A fitted model's guesses for known or invented materials.

Calculations on RbPrCdS3 (Cmcm) with ML-HSE06 hybrid DFT yield a clamped-ion dielectric permittivity ε(∞) of 4.43.
Calculations on Nb3N5 (Cmcm) (at 300 K) with ML-r2SCAN meta-GGA yield a k_L (no isotope scattering) of 13.1 W m-1 K-1.